These calculated values have been blurred a little, so none is exact.

The short answer is that the approximate r2SCAN segregation energy per defect for a Σ5(310) boundary in tungsten modeled in a 3-fold cell with Si occupying interstice 2 and C occupying interstice 3 is about -1.70 eV.
If approximate r2SCAN (VASP, relaxed, k points: 4) is used for the As-on-Si defect in atomic layer 5 (site 1, next to 4 Si atoms) of the Si/amorphous Ti0.50Si0.50 junction, sample 3, the resulting shift of the electron barrier is -0.5 eV.
Turning to arsenic-vacancy-assisted migration of arsenic-site selenium in zincblende boron arsenide (No. 216, q=0) (remark: In r2SCAN the search met a form with two or more host atoms on other elements' sites, 4.9 eV under the path's top; The r2SCAN search in 64 sites also met a path whose top is at only about 6.1 eV; The program warned of unstable_filling at the lowest form or on the highest hop, so an electronic state may not be the lowest; At the highest saddle the closed shell isn't the lowest electronic state), the approximate r2SCAN migration barrier (in all three dimensions) amounts to 7.0 eV.
This section concerns the WSeS/ZrSSe vdW heterojunction, whose electron barrier from the lower sheet into the upper in approximate r2SCAN+rVV10 with HSE06 band edges is 0.8 eV.
Approximate r2SCAN energy relative to the main interface site (in place of Si, in the second atomic layer of Si0.75Ge0.25) for substitutional N on Ge or Si sites at the Si0.75Ge0.25/Si(001) interface (1.69×10¹⁴ per cm²) (remark: another sort of site lies lower; the alloy is an ordered stand-in; a nearly equal site gives another shift): 0.0 eV.
The transition level above valence band (+2/0) for a vacancy–aluminum defect pair (Vac_N–Al_Si) in sinoite (disilicon dinitride oxide) (remark: Al_Si–v_N(+2) can rearrange into a lower defect; Al_Si–v_N can rearrange into a lower defect), according to approximate PBE0, is 1.26 eV.
With exchange and correlation described by approximate r2SCAN+rVV10 with HSE06 band edges, the conduction offset (film less substrate) for a ThSiO4(100)/CuGaS2(101) stack is about 1.2 eV.
For substitutional As on Ge or Si sites at the Si0.5Ge0.5/Si(111) interface (0.65×10¹⁴ per cm²) (remark: the alloy is an ordered stand-in), approximate r2SCAN gives the segregation energy (from the interior of Si) as -0.03 eV.
Checked the approximate r2SCAN solute-vacancy binding energy (positive if they attract) for Pd migration by the vacancy mechanism in Ru (P63/mmc, hcp, on Ru's site, paired with a vacancy of Ru) and got 0.29 eV.
